Compound & Symmetry & System & Method & Ionization potential [eV] \\
\hline
CO₂(10-12) surface & P3₁21 & from the bulk band edges & ML-HSE06 & 10.48 \\
YRhS₃ (yttrium rhodium sulfide) & Pnma & (100)-oriented surface, from the bulk band edges & ML-r2SCAN & 5.59 \\
Sc2Sn2O7 & P213 & (511) surface, from the bulk band edges & ML-HSE06 & 8.01 \\
Mg₂ZnO₃ (magnesium zinc oxide) & P-3m1 & (10-10)-oriented surface, from the bulk band edges & ML-HSE06 & 8.70 \\
BeNH(10-10) surface & P6/m & from the bulk band edges & ML-r2SCAN & 5.24 \\
LiBaSb & Pnma & (010) surface, from the bulk band edges & ML-r2SCAN & 3.21 \\
P8Se3S9 & P-1 & (01-1) surface, from the bulk band edges & ML-r2SCAN+rVV10 & 6.04 \\
RaZnF₄ (radium zinc fluoride) & Cmc2₁ & (100)-oriented surface, from the bulk band edges & ML-r2SCAN & 6.43 \\
Cs₂WO(O₂)F₄(131) surface & Cmc2₁ & from the bulk band edges & ML-r2SCAN+rVV10 & 6.32 \\
CoPSe(110) surface & P2₁3 & from the bulk band edges & ML-HSE06 & 5.81 \\
Ca₂CoSbO₆(010) surface & P2₁/c & from the bulk band edges & ML-r2SCAN+U & 6.78 \\
GeS₂(110) surface & I-42d & from the bulk band edges & ML-HSE06 & 7.13 \\
Zn₂NiTi₃O₉ (zinc nickel titanium oxide) & P-3 & (10-10)-oriented surface, from the bulk band edges & ML-r2SCAN & 6.54 \\
PdSi₃C₄(102) surface & I-42m & from the bulk band edges & ML-HSE06 & 5.94 \\
C6H12Cl2GeTe2 & Cmc21 & (110) surface, from the bulk band edges & ML-HSE06 & 4.97 \\
AgCuY₂Se₄ (silver copper yttrium selenide) & I-42m & (101)-oriented surface, from the bulk band edges & ML-HSE06 & 5.84 \\